Predictions of a model fitted to DFT for materials that may not exist

- Ra2PtThO6 [No. 225]: ML-r2SCAN shifted to the HSE06 gap absorption threshold for vertical transitions at α = 10 μm⁻¹ 4.8 eV
- CaZnNiF6 [No. 102]: ML-r2SCAN+U shifted to the HSE06 gap absorption threshold for vertical transitions at α = 10 μm⁻¹ 7.7 eV